Formula	Symmetry	System	Functional	Remark	Result
Ca3O6S	Cmc2_1, orthorhombic	-	ML-r²SCAN	-	E-modulus 73 GPa
RhRuF6	Pm	-	ML-PBEsol+U	-	position of the strongest infrared absorption band 527 cm⁻¹
CuBiBaS3	P2_1/m, monoclinic	(100) surface plane, from the bulk band edges	ML-r²SCAN	-	conduction band minimum below the vacuum level 2.87 eV
Zn2AuCo	P4/mmm, tetragonal	-	ML-r²SCAN	-	solar energy absorption of an opaque layer 37.3 %
W4Nb3TaS16	Pm, monoclinic	-	ML-r2SCAN+rVV10	-	density of states at the Fermi level 0.252 per eV per atom
lanthanum(III) fluoride (LaF3)	Ibam, orthorhombic	-	ML-HSE06	-	estimated lowest direct bandgap including spin-orbit interaction 8.81 eV
Zn5PtAu4	P4/mmm, tetragonal	-	ML-r²SCAN	-	ωp,min 7.62 eV
amorphous Ta48Zr42Al10 oxide	-	-	ML-r2SCAN+rVV10	a learned potential made the glass	cation coordination number (mean) 5.95
Ba2Zn4Ge3Si	P-4m2	-	ML-r²SCAN	-	wavelength of the reflectance dip 728 nm
Rh2NbZn	Fm-3m, cubic	-	ML-r²SCAN	-	reflectance at 450 nm 53.9 %
AuLaSr2	P4mm, tetragonal	-	ML-r²SCAN	-	ρλ figure of merit along the worst transport axis 55 ×10⁻¹⁶ Ω m²
K7HC3N6	P1, triclinic	-	ML-r2SCAN+rVV10	-	energy distance from the lowest conduction band to the next 0.38 eV
AlRu2Sc8	Imm2, orthorhombic	-	ML-r²SCAN	-	second-order elastic constant C66 36.9 GPa
film of gallium (010) on corundum-structured alumina (11−20)	-	-	ML-r2SCAN+rVV10	-	separation between the metal and substrate slabs 1.71 Å
NiNdLa	C2/m, monoclinic	-	ML-r2SCAN+rVV10	-	plasmonic FOM (−Re ε/Im ε) at 633 nm 0.16
Na6O2Se	P31m, trigonal	-	ML-r2SCAN+rVV10 shifted to the HSE06 gap	-	direct absorption coefficient at 589 nm 0.0 per μm